Surrogate-model predictions

estimated r2SCAN+rVV10 predicts that Ag<sub>2</sub>BaSnS<sub>4</sub>(001) with a K<sub>2</sub>PtS<sub>2</sub>(001) overlayer has a work of separation W<sub>sep</sub> of 0.5 J m-2. estimated r2SCAN+rVV10 gives Ga<sub>2</sub>Se<sub>3</sub>(010) with an AgCl(100) overlayer a work of separation W<sub>sep</sub> of 0.7 J m-2. estimated r2SCAN+rVV10 predicts that Fd-3m ZnRh2O4(111) on P-3m1 Ba5Nb4O15(0001) has a work of separation W<sub>sep</sub> of 2 J m-2. estimated r2SCAN+rVV10 gives Ba<sub>3</sub>P<sub>4</sub>(010) with a SrMg<sub>2</sub>N<sub>2</sub>(0001) overlayer a work of separation W<sub>sep</sub> of 0.6 J m-2. estimated r2SCAN+rVV10 gives Ca<sub>4</sub>Sb<sub>2</sub>O(001) with a TaB(111) overlayer (remark: this method failed a lab check: work of separation) a work of separation W<sub>sep</sub> of 1.6 J m-2. estimated r2SCAN+rVV10 predicts that GaSb(111)B with a Bi<sub>2</sub>Te<sub>3</sub>(0001) overlayer has a work of separation W<sub>sep</sub> of 0.4 J m-2. estimated r2SCAN+rVV10 gives Ca<sub>3</sub>BiN(100) with a MgWO<sub>4</sub>(010) overlayer a work of separation W<sub>sep</sub> of 1.3 J m-2. estimated r2SCAN+rVV10 predicts that cubic ZnS(110) with a NbAs(001) overlayer (remark: this method failed a lab check: work of separation) has a work of separation W<sub>sep</sub> of 2.1 J m-2. estimated r2SCAN+rVV10 gives LaGa<sub>2</sub>(10-11) with a MnAl(001) overlayer a work of separation W<sub>sep</sub> of 2.5 J m-2. estimated r2SCAN+rVV10 predicts that trigonal La<sub>2</sub>O<sub>3</sub>(01-11) with a V<sub>8</sub>N(100) overlayer (remark: this method failed a lab check: work of separation) has a work of separation W<sub>sep</sub> of 1.7 J m-2. estimated r2SCAN+rVV10 gives Nb<sub>4</sub>N<sub>5</sub>(100) with a hexagonal NbN(10-10) overlayer a work of separation W<sub>sep</sub> of 1.8 J m-2. estimated r2SCAN+rVV10 predicts that AlF<sub>3</sub>(01−12) covered by Ir(001) (remark: this method failed a lab check: a work of adhesion's change between two substrates) has a work of separation W<sub>sep</sub> of 0.4 J m-2. estimated r2SCAN+rVV10 predicts that BaMg<sub>2</sub>P<sub>2</sub>(0001) with an ilmenite-type CaSnO<sub>3</sub>(0001) overlayer has a work of separation W<sub>sep</sub> of 1.1 J m-2. estimated r2SCAN+rVV10 gives P63/mmc MoTe2(0001) on Ibam SiSe2(010) a work of separation W<sub>sep</sub> of 0.2 J m-2. estimated r2SCAN+rVV10 predicts that Fm-3m HfN(100) on Pnma TiSi(210) has a work of separation W<sub>sep</sub> of 2.1 J m-2. estimated r2SCAN+rVV10 predicts that Sr<sub>3</sub>GeO(100) with an InSe(0001) [P6<sub>3</sub>/mmc] overlayer has a work of separation W<sub>sep</sub> of 0.8 J m-2. estimated r2SCAN+rVV10 gives Pt<sub>3</sub>Te<sub>4</sub>(0001) with a ZrRu(110) overlayer a work of separation W<sub>sep</sub> of 2.1 J m-2. estimated r2SCAN+rVV10 gives P42/mnm CrO2(100) on P6/mmm TiB2(10-12) a work of separation W<sub>sep</sub> of 4 J m-2. estimated r2SCAN+rVV10 gives Bi<sub>2</sub>O<sub>3</sub>(010) covered by RuAl(110) (remark: this method failed a lab check: a work of adhesion's change between two substrates) a work of separation W<sub>sep</sub> of 1.2 J m-2. estimated r2SCAN+rVV10 predicts that KNdTe<sub>2</sub>(10-11) with a Sn(110) overlayer (remark: this method failed a lab check: work of separation) has a work of separation W<sub>sep</sub> of 0.5 J m-2. estimated r2SCAN+rVV10 gives Zr<sub>5</sub>Al<sub>3</sub>C(10-10) with a NiSi<sub>2</sub>(111) overlayer a work of separation W<sub>sep</sub> of 2.9 J m-2. estimated r2SCAN+rVV10 predicts that BaWO<sub>4</sub>(001) covered by Al(111) (remark: this method failed a lab check: a work of adhesion's change between two substrates) has a work of separation W<sub>sep</sub> of 0.6 J m-2. estimated r2SCAN+rVV10 predicts that MgPd(110) with a W<sub>2</sub>C(111) overlayer has a work of separation W<sub>sep</sub> of 3 J m-2. estimated r2SCAN+rVV10 predicts that Pm-3m PrCd(100) on Pbcm CaNb2O4(100) (remark: this method failed a lab check: work of separation) has a work of separation W<sub>sep</sub> of 1.7 J m-2. estimated r2SCAN+rVV10 gives ThSiO<sub>4</sub>(100) with a Mo<sub>2</sub>C(101) overlayer (remark: this method failed a lab check: work of separation) a work of separation W<sub>sep</sub> of 1.7 J m-2. estimated r2SCAN+rVV10 predicts that I4/mmm In(101) on P4/nmm LaSF(001) (remark: this method failed a lab check: work of separation) has a work of separation W<sub>sep</sub> of 0.5 J m-2. estimated r2SCAN+rVV10 predicts that Ta<sub>2</sub>C(0001) with an YSi(001) overlayer has a work of separation W<sub>sep</sub> of 3.2 J m-2. estimated r2SCAN+rVV10 predicts that MgTiO<sub>3</sub>(01-12) with a Sr<sub>2</sub>Ge(001) overlayer has a work of separation W<sub>sep</sub> of 1 J m-2. estimated r2SCAN+rVV10 predicts that ZrB<sub>2</sub>(10-11) with a Cu<sub>3</sub>Au(111) overlayer has a work of separation W<sub>sep</sub> of 3.2 J m-2. estimated r2SCAN+rVV10 gives Mo<sub>5</sub>Ge<sub>3</sub>(101) with a TaO<sub>2</sub>(100) overlayer a work of separation W<sub>sep</sub> of 2.1 J m-2. estimated r2SCAN+rVV10 gives P-62m Pd2Ge(11-21) on I-42d ZnSnSb2(110) (remark: this method failed a lab check: work of separation) a work of separation W<sub>sep</sub> of 1.4 J m-2. estimated r2SCAN+rVV10 gives AlInN<sub>2</sub>(010) [wurtzite (10-10)] with a LaGaO<sub>3</sub>(110) overlayer a work of separation W<sub>sep</sub> of 1.7 J m-2.